Estimates for ideal, clean interfaces

| formula | functional | remark | work of separation [J/m²] |
|---|---|---|---|
| P63/mmc AuSn(10-11) on Cmcm ScGe(111) | estimated r²SCAN+rVV10 | - | 1.61 |
| Ni$_2$Ge(101)/Sb(0001) | estimated r²SCAN+rVV10 | - | 1.38 |
| Ti$_2$AlN(0001)/TaIr$_3$(110) | estimated r²SCAN+rVV10 | - | 5.97 |
| R-3m RbSmSe2(0001) on P-3m1 CaZn2As2(0001) | estimated r²SCAN+rVV10 | - | 0.33 |
| BaSb$_2$O$_6$(11$\bar{2}$0)/MgH$_2$(100) | estimated r²SCAN+rVV10 | - | 1.74 |
| Pmmn CrSBr(001) on Cmc21 Si2N2O(100) | estimated r²SCAN+rVV10 | - | 0.41 |
| MgV$_2$O$_6$(10$\bar{1}$)/KTaO$_3$(110) | estimated r²SCAN+rVV10 | - | 0.7 |
| LiGa(111)/Rh$_2$P(111) | estimated r²SCAN+rVV10 | - | 1.99 |
| Sr$_3$SnO(100)/TiRu(111) | estimated r²SCAN+rVV10 | - | 2.51 |
| Ca(111) on BeO(11−20) (wurtzite structure) | estimated r²SCAN+rVV10 | this method failed a lab check: a work of adhesion's change between two substrates | 0.58 |
| AlB2-type YSi$_2$(10$\bar{1}$0)/Ba$_2$NF(0001) | estimated r²SCAN+rVV10 | this method failed a lab check: work of separation | 0.96 |
| SiC(110) (F$\bar{4}$3m)/Si$_3$Ge(112) [diamond structure (110)] | estimated r²SCAN+rVV10 | - | 3.01 |